Approximate values: calculated results with some random noise added.

The approximate DFT-HSE06 value of the metastable transition level above valence band (+1/0) for S on O's site next to Sr on Hf's site in monoclinic HfO2 (P21/c) is about 1.88 eV.
For the complex formed by interstitial H and a S atom occupying an O lattice site (H_{i}–S_{O}) in β-gallium oxide (C2/m, monoclinic) (remark: S_O–H_i(+5) may not be converged; the host may rearrange around S_O–H_i(+5)), the approximate DFT-HSE06 metastable transition level above valence band (+5/+4) is 1.3 eV.
What does approximate PBE0 give for the metastable transition level above valence band (0/-1) of a Ge atom occupying a Zr lattice site (Ge_{Zr}) in m-zirconia? 4.73 eV.
The approximate DFT-r2SCAN number for the metastable transition level above valence band (+2/+1) of the complex formed by a N atom occupying an O lattice site and a C atom occupying an Al lattice site (N_{O}–C_{Al}) in sapphire (alumina) is 0.9 eV.
What does approximate DFT-r2SCAN give for the metastable transition level above valence band (-1/-2) of the complex formed by substitutional Mg and substitutional Mg (Mg_{C}–Mg_{C}) in diamond (carbon)? -0.22 eV.
Estimated metastable transition level above valence band (0/-1) for the complex formed by a missing Zn atom and a N atom occupying a Se lattice site (V_{Zn}–N_{Se}) in cubic zinc selenide (remark: the host may rearrange around N_Se–v_Zn(0); N_Se–v_Zn can rearrange into a lower defect) (approximate DFT-HSE06): 0.24 eV.
For the complex formed by a N atom occupying an O lattice site and a La atom occupying a Hf lattice site (N_{O}–La_{Hf}) in ordered Hf0.5Zr0.5O2 (Pc, monoclinic, ordered alloy), the metastable transition level above valence band (+2/+1) expected from approximate DFT-r2SCAN is about 1.22 eV.
When the complex formed by an Y atom occupying a Zr lattice site and a C atom occupying an O lattice site (Y_{Zr}–C_{O}) in baddeleyite (zirconia) is treated with approximate DFT-HSE06, the metastable transition level above valence band (-1/-2) is about 3.4 eV.
The predicted metastable transition level above valence band (-2/-3) for the complex formed by interstitial F and a Mg atom occupying a Zr lattice site (F_{i}–Mg_{Zr}) in monoclinic zirconia (P21/c, monoclinic) (remark: Mg_Zr–F_i can rearrange into a lower defect), using approximate DFT-r2SCAN, is about 1.51 eV.
With the approximate DFT-r2SCAN functional, the metastable transition level above valence band (-1/-2) for Sc on Hf's site next to interstitial H in HfZrO4 (Pc, an ordered alloy) works out to about 2.10 eV.
Approximate DFT-HSE06 metastable transition level above valence band (+3/+2) for C on N's site next to Ti on Al's site in wurtzite AlN (P63mc): 0.1 eV.
Result for the complex formed by a missing P atom and a Sn atom occupying an In lattice site (V_{P}–Sn_{In}) in zinc-blende indium phosphide (F-43m, cubic), approximate DFT-HSE06 level, metastable transition level above valence band (+2/+1): 1.37 eV.
